Approximate values: calculated results with some random noise added.

Here the E_bind for neutral pair from neutral constituents (positive means attraction) for Li on Ga's site next to interstitial H in β-Ga2O3 (C2/m) is given by approximate HSE as about 3.5 eV.
At the approximate r²SCAN level, the E_bind for Ca_Al[1+] + Ge_Al[1+] -> (Ca_Al-Ge_Al)[2+] (positive means attraction) for a nearest-neighbor Ge_Al–Ca_Al pair in aluminum nitride is about -0.25 eV.
Question: For B on Si's site next to B on Si's site in HfSiO4 (I41/amd) (remark: the host may rearrange around B_Si–B_Si(0)), what is the metastable Ec − ε(0/1-) in approximate HSE? Answer: about 5.55 eV.
Approximate PBE0 puts the ε(1-/3-) − Ev for a nearest-neighbor H_i–Ge_Si pair in beta-silicon nitride (#176) (remark: some electrons of Ge_Si–H_i(-3) may be the host's own) at about 5.85 eV.
Within approximate r²SCAN+rVV10 with HSE06 band edges, the conduction band offset (CaNb2O4 relative to MgMoN2) for the orthorhombic CaNb2O4(010)/layered hexagonal MgMoN2(0001) interface comes to -0.9 eV.
Q: What is the approximate r²SCAN (Ansatz, on a learned potential's structure, cutoff ev: 600, mesh ang: 50) average segregation energy per defect for the O-doped Cu Σ27(115) grain boundary (open substitutional site, 3× cell)? A: -0.1 eV.
In approximate r²SCAN+rVV10 with HSE06 band edges, the valence band offset (Sb2Se3 relative to ZnIn2Se4) associated with the orthorhombic Sb2Se3(100)/defect chalcopyrite ZnIn2Se4(100) interface is 2.1 eV.
The approximate r²SCAN number for the ε(1+/0) − Ev of a nearest-neighbor Ge_Ga–Fe_Ga pair in β-gallium(III) oxide is about 2.6 eV.
The approximate HSE06+SOC data give the conduction band offset (MgSe0.6875Te0.3125 relative to Hg0.6875Mg0.3125Se) for the junction between Hg0.6875Mg0.3125Se and MgSe0.6875Te0.3125, pseudomorphic on GaSb(001) as about 1.7 eV.
The entry for a nearest-neighbor Na_Zn–Na_Zn pair in cubic zinc sulphide records the approximate HSE Ec − ε(0/2-) as 2.24 eV.
With the approximate r²SCAN+rVV10 functional, the work of separation for tetragonal CoPt(101) deposited on β-Mg2Si(111) (remark: this method failed a lab check: work of separation) works out to 2.5 J/m2.
Method: approximate HSE; property: E_bind for neutral pair from neutral constituents (positive means attraction); structure: a nearest-neighbor V_In–Mg_In pair in bixbyite indium(III) oxide (#206); value: about 1.35 eV.
Estimated segregation energy relative to the bulk for Sb_Ge at film site 20 of the a-Ti0.50(Si,Ge)0.50/Si0.5Ge0.5 contact (wide sample 6, neighbors: 7 Ti, 1 Ge, 1 Si) (approximate r²SCAN (VASP, relaxed, spin orbit: False)): about -0.84 eV.
